Formula, Method, Unrelaxed interfacial cleavage energy [J/m²]
single-layer ZrS₃/TiSe₂, ML-r²SCAN+rVV10, 0.28
single-layer phosphorene/Fe (100), ML-r²SCAN+rVV10, 4.48
monolayer phosphorene on Td-WTe2, ML-r²SCAN+rVV10, 0.30
single-layer PtSe₂/CoSi₂ (111), ML-r²SCAN+rVV10, 0.71
monolayer ZrS2 on In(001), ML-r²SCAN+rVV10, 0.53
single-layer PtS₂/Os (0001), ML-r²SCAN+rVV10, 1.91
single-layer BiOBr/Au (111), ML-r²SCAN+rVV10, 0.39
single-layer Bi₂Se₃/Tl (0001), ML-r²SCAN+rVV10, 0.52
monolayer GaS on Rh(110), ML-r²SCAN+rVV10, 1.44
single-layer ZrS₂/Ag (110), ML-r²SCAN+rVV10, 0.92
single-layer α-In₂Se₃ (tetrahedral In down)/Ag (111), ML-r²SCAN+rVV10, 0.55
monolayer α-In2Se3 (tetrahedral In down) on Re(0001), ML-r²SCAN+rVV10, 3.04